Estimated by a model fitted to DFT

ML-estimated DFT-HSE06 run on cubic indium(III) oxide, B–Zn complex (B_In–Zn_In) finished: binding energy Eb for neutral pair from neutral constituents (positive means attraction) = 0.54 eV
surrogate DFT-r2SCAN run on zincblende zinc sulphide, Zn-vacancy-assisted migration of Zn-site Zr, q=-2 finished: migration barrier = 1.59 eV
ML-predicted DFT-HSE06 run on α-Al2O3 (space group R-3c), Fe on Al's site next to Mg on Al's site (remark: shallow levels aren't counted) finished: E(+2/+1) - E_VBM = 0.16 eV
surrogate DFT-r2SCAN run on β-gallium(III) oxide, interstitial vanadium diffusion, q=+4 finished: migration barrier = 0.97 eV
ML-estimated DFT-HSE06 run on monoclinic hafnia, La–Ni complex (La_Hf–Niᵢ) finished: binding energy Eb for La_Hf′ + Niᵢ× ⇌ (La_Hf–Niᵢ)′ (positive means attraction) = 0.35 eV
ML-estimated DFT-HSE06 run on monoclinic ZrO2 (space group P21/c), Cl on O's site next to interstitial Mn (remark: shallow levels aren't counted) finished: E(0/−1) - E_VBM = 4.94 eV
estimated DFT-HSE06 run on HfZrO₄ (HZO) (space group Pc, no. 7), Li–vacancy complex (Li_Zr–v_Hf), chemically ordered alloy finished: binding energy Eb for Li_Zr′ + v_Hf× ⇌ (Li_Zr–v_Hf)′ (positive means attraction) = 1.43 eV
ML-DFT-HSE06 run on cubic diamond (carbon), Mo–P complex (Mo_C–P_C) (remark: shallow levels aren't counted) finished: E(0/−1) - E_VBM = 4.04 eV
surrogate DFT-HSE06 run on wurtzite aluminum nitride, Mg–Co complex (Mg_Al–Coᵢ) finished: binding energy Eb for Mg_Al′ + Coᵢ× ⇌ (Mg_Al–Coᵢ)′ (positive means attraction) = 0.35 eV
estimated DFT-HSE06 run on alpha-quartz SiO2 (space group P3221), Sc on Si's site next to interstitial Be finished: binding energy Eb for neutral pair from neutral constituents (positive means attraction) = 4.54 eV
estimated DFT-r2SCAN run on bulk 2H-tungsten diselenide, interstitial Ta (Taᵢ) diffusion, q=+3 finished: migration barrier = 1.67 eV
ML-predicted DFT-HSE06 run on cubic yttria, Cl–Ga complex (Cl_O–Ga_Y) finished: binding energy Eb for Cl_O• + Ga_Y′′ ⇌ (Cl_O–Ga_Y)′ (positive means attraction) = 1.79 eV
ML-DFT-HSE06 run on rhombohedral LAO, Nb–vacancy complex (Nb_La–v_Al) finished: binding energy Eb for neutral pair from neutral constituents (positive means attraction) = 5.97 eV
ML-estimated DFT-r2SCAN run on Ge (space group Fd-3m), Te migration by the interstitial mechanism, diamond-cubic, charge +2 finished: migration barrier = 1.38 eV
ML-predicted DFT-HSE06 run on 4H-silicon carbide, B–F complex (B_C–Fᵢ) finished: binding energy Eb for EF at the VBM (positive means attraction) = 2.4 eV
surrogate DFT-HSE06 run on ZnTe (space group F-43m), Ga on Zn's site next to interstitial O finished: binding energy Eb for EF at the VBM (positive means attraction) = 0.14 eV
ML-DFT-HSE06 run on α-SnO (space group P4/nmm), F on O's site next to Mo on Sn's site (remark: shallow levels aren't counted) finished: E(+2/+1) - E_VBM = 0.19 eV
ML-predicted DFT-HSE06 run on A-type lanthana, Na–Te complex (Na_La–Te_O) finished: binding energy Eb for Na_La′′ + Te_O•••• ⇌ (Na_La–Te_O)•• (positive means attraction) = 2.85 eV
ML-predicted DFT-HSE06 run on wurtzite zinc(II) oxide, Ca–Fe complex (Ca_Zn–Fe_Zn) finished: binding energy Eb for Ca_Zn× + Fe_Zn× ⇌ (Ca_Zn–Fe_Zn)× (positive means attraction) = 0.08 eV
estimated DFT-r2SCAN run on zincblende zinc(II) selenide, interstitial Pt (Ptᵢ) diffusion, q=+1 finished: migration barrier = 0.36 eV
ML-predicted DFT-HSE06 run on quartz-type germania, pair made of Se substituting for O and an interstitial vanadium atom finished: binding energy Eb for Se_O•• + vanadiumᵢ•• ⇌ (Se_O–vanadiumᵢ)•••• (positive means attraction) = -1.46 eV
ML-estimated DFT-HSE06 run on BAs (space group F-43m), Hf migration by the interstitial mechanism, zinc-blende, charge 0 finished: migration barrier = 2.75 eV
surrogate DFT-HSE06 run on GaN (space group P63mc), Ru migration by the interstitial mechanism, wurtzite, charge +1 finished: migration barrier = 1.36 eV
ML-predicted DFT-HSE06 run on zincblende gallium antimonide (space group F4̄3m, no. 216), In–N complex (In_Ga–Nᵢ) finished: binding energy Eb for In_Ga× + Nᵢ• ⇌ (In_Ga–Nᵢ)• (positive means attraction) = 0.07 eV